ML estimates for real and hypothetical materials.

With an ML model of a learned potential, we obtain for Se-Ge-Ga glass (24 at.% Ge and 12 at.% Ga, balance Se) a density of 4.26 g/cm³. Calculations on amorphous As72Al18Y7Ti3 oxynitride with 36% N with an ML model of a learned potential yield a density of 4.12 g/cm³. Calculations on Te-Sb-Se glass (35 at.% Sb and 28 at.% Se, balance Te) with an ML model of a learned potential yield a density of 5.66 g/cm³. With an ML model of a learned potential, we obtain for SiAlON glass (21.6 at.% Si, 16.9 at.% Al, 47.3 at.% O and 14.1 at.% N) a density of 2.68 g/cm³. With an ML model of a learned potential, we obtain for amorphous Ge10Si12Te78 a density of 5.04 g/cm³. With an ML model of a learned potential, we obtain for silicon strontium aluminum oxide glass (Si0.47Sr0.37Al0.16O1.55) a density of 3.28 g/cm³. With an ML model of a learned potential, we obtain for Ga3S glass a density of 4.32 g/cm³. Calculations on Se-Ge-As glass (25 at.% Ge and 17 at.% As, balance Se) with an ML model of a learned potential yield a density of 4.16 g/cm³. With an ML model of a learned potential, we obtain for LaSiON glass (21.2 at.% La, 16.7 at.% Si, 55.9 at.% O and 6.2 at.% N) a density of 4.93 g/cm³. With an ML model of a learned potential, we obtain for As-Si glass (44 at.% Si, balance As) a density of 3.90 g/cm³. Calculations on SiAlON glass (33.4 at.% Si, 3.7 at.% Al, 44 at.% O and 18.9 at.% N) with an ML model of a learned potential yield a density of 2.56 g/cm³. With an ML model of a learned potential, we obtain for yttrium silicon aluminum oxide glass (Y0.39Si0.35Al0.26O1.675) a density of 3.67 g/cm³. Calculations on amorphous Si46Mg40Al14 oxide with an ML model of a learned potential yield a density of 2.60 g/cm³. Calculations on magnesium gallium aluminum oxide glass (Mg0.4Ga0.33Al0.27O1.3) with an ML model of a learned potential yield a density of 3.40 g/cm³. Calculations on SiAlON glass (24.8 at.% Si, 12.8 at.% Al, 50 at.% O and 12.5 at.% N) with an ML model of a learned potential yield a density of 2.58 g/cm³. With an ML model of a learned potential, we obtain for S-Si glass (24 at.% Si, balance S) a density of 1.79 g/cm³. With an ML model of a learned potential, we obtain for amorphous Ge29Se44Te27 a density of 4.50 g/cm³. Calculations on SiTaON glass (32.4 at.% Si, 3.2 at.% Ta, 47.7 at.% O and 16.7 at.% N) with an ML model of a learned potential yield a density of 3.02 g/cm³. Calculations on aluminum silicon magnesium scandium oxide glass (Al0.48Si0.22Mg0.17Sc0.13O1.525) with an ML model of a learned potential yield a density of 2.86 g/cm³. With an ML model of a learned potential, we obtain for glassy Ga-Ge (34 at.% Ge, balance Ga) a density of 4.80 g/cm³. With an ML model of a learned potential, we obtain for amorphous Se63Sc33Sr4 oxide a density of 3.70 g/cm³. Calculations on aluminum silicon magnesium titanium oxide glass (Al0.44Si0.28Mg0.22Ti0.06O1.56) with an ML model of a learned potential yield a density of 2.70 g/cm³. With an ML model of a learned potential, we obtain for As-Te-Ge glass (27 at.% Te and 11 at.% Ge, balance As) a density of 4.98 g/cm³. With an ML model of a learned potential, we obtain for SiYScTaON glass (18.9 at.% Si, 9.5 at.% Y, 5.7 at.% Sc, 3.8 at.% Ta, 46.6 at.% O and 15.5 at.% N) a density of 4.16 g/cm³. With an ML model of a learned potential, we obtain for gallium strontium oxide glass (Ga0.59Sr0.41O1.295) a density of 4.27 g/cm³. With an ML model of a learned potential, we obtain for silicon yttrium tantalum titanium oxide glass (Si0.57Y0.23Ta0.11Ti0.09O1.94) a density of 3.61 g/cm³. With an ML model of a learned potential, we obtain for AlSiON glass (29.4 at.% Al, 9.8 at.% Si, 55.4 at.% O and 5.5 at.% N) a density of 2.81 g/cm³. With an ML model of a learned potential, we obtain for SiTaAlON glass (24.6 at.% Si, 7.7 at.% Ta, 2.8 at.% Al, 49.3 at.% O and 15.6 at.% N) a density of 3.72 g/cm³. With an ML model of a learned potential, we obtain for S-Sb-Ge glass (33 at.% Sb and 29 at.% Ge, balance S) a density of 4.45 g/cm³. With an ML model of a learned potential, we obtain for amorphous Sr49Si39Y12 oxide a density of 3.88 g/cm³. With an ML model of a learned potential, we obtain for silicon aluminum scandium titanium oxide glass (Si0.59Al0.25Sc0.1Ti0.06O1.825) a density of 2.45 g/cm³. With an ML model of a learned potential, we obtain for Te-As-Sb glass (10 at.% As and 9 at.% Sb, balance Te) a density of 5.88 g/cm³.